Estimated by a model fitted to DFT

With ML-predicted HSE06, we obtain for Br on O's site next to Ta on Hf's site in polar orthorhombic HfO2 a binding energy of the +1 complex of 0.36 eV.

Calculations on a nearest-neighbor pair of a fluorine interstitial and selenium in place of one oxygen atom in α-Al2O3 with estimated HSE06 (remark: shallow levels aren't counted) yield a position of the 0/-1 level above the VBM of 2.67 eV.